According to ML-r2SCAN meta-GGA, Sr₆Ca₄Cu₂₀P₁₅N₅ (P-4m2) has an imaginary relative permittivity (2nk) at 633 nm of 5.